BaTiO3/BiSc0.25In0.75O3 on PbZr0.75Ti0.25O3(001)
functional: an ML model of a dielectric-dependent hybrid + spin-orbit coupling
remark: this method failed a lab check
ΔE_c (BiSc0.25In0.75O3 relative to BaTiO3): 1.04 eV

La0.5Y0.5LuO3/SrZrO3 on KTaO3(001)
functional: an ML model of a dielectric-dependent hybrid + spin-orbit coupling
remark: this method failed a lab check
ΔE_c (SrZrO3 relative to La0.5Y0.5LuO3): -1.57 eV

PbZrO3/NaSbO3 on LSAT(001)
functional: an ML model of a dielectric-dependent hybrid + spin-orbit coupling
remark: this method failed a lab check
ΔE_c (NaSbO3 relative to PbZrO3): -1.46 eV

β-AlGaO3/β-Al1.5In0.25Ga0.25O3 on β-Al0.5Ga1.5O3(001)
functional: an ML model of a dielectric-dependent hybrid + spin-orbit coupling
remark: this method failed a lab check
ΔE_c (β-Al1.5In0.25Ga0.25O3 relative to β-AlGaO3): -0.06 eV

LaInO3/CaZrO3 on SrTiO3(001)
functional: an ML model of a dielectric-dependent hybrid + spin-orbit coupling
remark: this method failed a lab check
ΔE_c (CaZrO3 relative to LaInO3): 0.52 eV

β-Ga0.75Al1.25O3/β-Ga2O3 heterojunction on β-Al0.25Ga1.75O3(001)
functional: an ML model of a dielectric-dependent hybrid + spin-orbit coupling
remark: this method failed a lab check
ΔE_c (β-Ga2O3 relative to β-Al1.25Ga0.75O3): -1.14 eV

β-Al1.25Ga0.75O3/β-Al0.5In0.5GaO3 on β-Ga2O3(010)
functional: an ML model of a dielectric-dependent hybrid + spin-orbit coupling
remark: this method failed a lab check
ΔE_c (β-Al0.5In0.5GaO3 relative to β-Al1.25Ga0.75O3): -1.40 eV

β-Al0.25In0.25Ga1.5O3/β-In0.5Al0.5GaO3 heterojunction on β-Al1.5In0.5O3(−201)
functional: an ML model of a dielectric-dependent hybrid + spin-orbit coupling
remark: this method failed a lab check
ΔE_c (β-Al0.5In0.5GaO3 relative to β-Al0.25In0.25Ga1.5O3): 0.02 eV

CaSn0.5Zr0.5O3/LaScO3 heterojunction on KTaO3(001)
functional: an ML model of a dielectric-dependent hybrid + spin-orbit coupling
remark: this method failed a lab check
ΔE_c (LaScO3 relative to CaZr0.5Sn0.5O3): 0.29 eV

β-AlGa0.75In0.25O3/β-Al1.25In0.25Ga0.5O3 heterojunction on β-Al0.5In0.5GaO3(010)
functional: an ML model of a dielectric-dependent hybrid + spin-orbit coupling
remark: this method failed a lab check
ΔE_c (β-Al1.25In0.25Ga0.5O3 relative to β-AlIn0.25Ga0.75O3): 0.11 eV

Pb0.5Ba0.5TiO3/Ag0.5K0.5NbO3 heterojunction on YAl0.25Lu0.75O3(001)
functional: an ML model of a dielectric-dependent hybrid + spin-orbit coupling
remark: this method failed a lab check
ΔE_c (K0.5Ag0.5NbO3 relative to Ba0.5Pb0.5TiO3): -0.36 eV

K0.5Ag0.5TaO3/AgTaO3 on NdScO3(001)
functional: an ML model of a dielectric-dependent hybrid + spin-orbit coupling
remark: this method failed a lab check
ΔE_c (AgTaO3 relative to K0.5Ag0.5TaO3): 0.05 eV

NaTaO3/KTaO3 on K0.5Ag0.5SbO3(001)
functional: an ML model of a dielectric-dependent hybrid + spin-orbit coupling
remark: this method failed a lab check
ΔE_c (KTaO3 relative to NaTaO3): -0.41 eV

β-In0.25Ga1.75O3/β-AlGaO3 on β-Al0.25In0.25Ga1.5O3(−201)
functional: an ML model of a dielectric-dependent hybrid + spin-orbit coupling
remark: this method failed a lab check
ΔE_c (β-AlGaO3 relative to β-In0.25Ga1.75O3): 0.81 eV

PbHfO3/KSb0.5Ta0.5O3 heterojunction on PbHfO3(001)
functional: an ML model of a dielectric-dependent hybrid + spin-orbit coupling
remark: this method failed a lab check
ΔE_c (KTa0.5Sb0.5O3 relative to PbHfO3): -0.15 eV

KTaO3/BaSn0.5Zr0.5O3 heterojunction on Sr0.5Pb0.5SnO3(001)
functional: an ML model of a dielectric-dependent hybrid + spin-orbit coupling
remark: this method failed a lab check
ΔE_c (BaZr0.5Sn0.5O3 relative to KTaO3): 2.70 eV

LaLuO3/KNbO3 on KTaO3(001)
functional: an ML model of a dielectric-dependent hybrid + spin-orbit coupling
remark: this method failed a lab check
ΔE_c (KNbO3 relative to LaLuO3): -3.97 eV

BaZr0.75Hf0.25O3/AgNbO3 on SrTiO3(001)
functional: an ML model of a dielectric-dependent hybrid + spin-orbit coupling
remark: this method failed a lab check
ΔE_c (AgNbO3 relative to BaZr0.75Hf0.25O3): -1.99 eV

LaIn0.75Sc0.25O3/Bi0.5La0.5LuO3 heterojunction on SrTiO3(001)
functional: an ML model of a dielectric-dependent hybrid + spin-orbit coupling
remark: this method failed a lab check
ΔE_c (La0.5Bi0.5LuO3 relative to LaSc0.25In0.75O3): -0.99 eV

BiGa0.75Sc0.25O3/La0.5Y0.5ScO3 on SrTiO3(001)
functional: an ML model of a dielectric-dependent hybrid + spin-orbit coupling
remark: this method failed a lab check
ΔE_c (La0.5Y0.5ScO3 relative to BiGa0.75Sc0.25O3): 2.06 eV

NaSbO3/LaScO3 on PbZr0.25Ge0.75O3(001)
functional: an ML model of a dielectric-dependent hybrid + spin-orbit coupling
remark: this method failed a lab check
ΔE_c (LaScO3 relative to NaSbO3): 3.68 eV

β-Al0.5In0.5GaO3/β-Al1.5Ga0.5O3 on β-Al0.25In0.25Ga1.5O3(010)
functional: an ML model of a dielectric-dependent hybrid + spin-orbit coupling
remark: this method failed a lab check
ΔE_c (β-Al1.5Ga0.5O3 relative to β-Al0.5In0.5GaO3): 1.49 eV

Y0.5La0.5ScO3/Na0.5K0.5SbO3 heterojunction on PbZr0.5Sn0.5O3(001)
functional: an ML model of a dielectric-dependent hybrid + spin-orbit coupling
remark: this method failed a lab check
ΔE_c (K0.5Na0.5SbO3 relative to La0.5Y0.5ScO3): -4.04 eV

PbHfO3/Ba0.5Sr0.5Sn0.5Ti0.5O3 heterojunction on LaScO3(001)
functional: an ML model of a dielectric-dependent hybrid + spin-orbit coupling
remark: this method failed a lab check
ΔE_c (Ba0.5Sr0.5Sn0.5Ti0.5O3 relative to PbHfO3): 0.44 eV

KTaO3/Sr0.5Ba0.5TiO3 heterojunction on NdGaO3(001)
functional: an ML model of a dielectric-dependent hybrid + spin-orbit coupling
remark: this method failed a lab check
ΔE_c (Ba0.5Sr0.5TiO3 relative to KTaO3): -0.02 eV

β-Ga1.25Al0.75O3/β-Ga0.75Al1.25O3 heterojunction on β-Al0.5Sc1.5O3(010)
functional: an ML model of a dielectric-dependent hybrid + spin-orbit coupling
remark: this method failed a lab check
ΔE_c (β-Al1.25Ga0.75O3 relative to β-Al0.75Ga1.25O3): 0.55 eV

β-Al1.25In0.25Ga0.5O3/β-Al0.5In0.25Ga1.25O3 on β-Al0.75Ga1.25O3(001)
functional: an ML model of a dielectric-dependent hybrid + spin-orbit coupling
remark: this method failed a lab check
ΔE_c (β-Al0.5In0.25Ga1.25O3 relative to β-Al1.25In0.25Ga0.5O3): -0.49 eV

PbTiO3/LaY0.25Al0.75O3 heterojunction on CaTiO3(001)
functional: an ML model of a dielectric-dependent hybrid + spin-orbit coupling
remark: this method failed a lab check
ΔE_c (LaAl0.75Y0.25O3 relative to PbTiO3): 2.73 eV

Sr0.5Ba0.5ZrO3/CaTi0.5Hf0.5O3 heterojunction on SrZrO3(001)
functional: an ML model of a dielectric-dependent hybrid + spin-orbit coupling
remark: this method failed a lab check
ΔE_c (CaHf0.5Ti0.5O3 relative to Ba0.5Sr0.5ZrO3): -0.70 eV

PbSn0.25Hf0.75O3/LaLu0.5Sc0.5O3 heterojunction on PrScO3(001)
functional: an ML model of a dielectric-dependent hybrid + spin-orbit coupling
remark: this method failed a lab check
ΔE_c (LaSc0.5Lu0.5O3 relative to PbHf0.75Sn0.25O3): 2.70 eV

β-Al0.5In0.25Ga1.25O3/β-Ga0.5Al1.5O3 heterojunction on β-Ga2O3(001)
functional: an ML model of a dielectric-dependent hybrid + spin-orbit coupling
remark: this method failed a lab check
ΔE_c (β-Al1.5Ga0.5O3 relative to β-Al0.5In0.25Ga1.25O3): 1.07 eV

β-Al0.25In0.25Ga1.5O3/β-Al0.75Ga1.25O3 on β-Al0.25Ga1.75O3(001)
functional: an ML model of a dielectric-dependent hybrid + spin-orbit coupling
remark: this method failed a lab check
ΔE_c (β-Al0.75Ga1.25O3 relative to β-Al0.25In0.25Ga1.5O3): 0.65 eV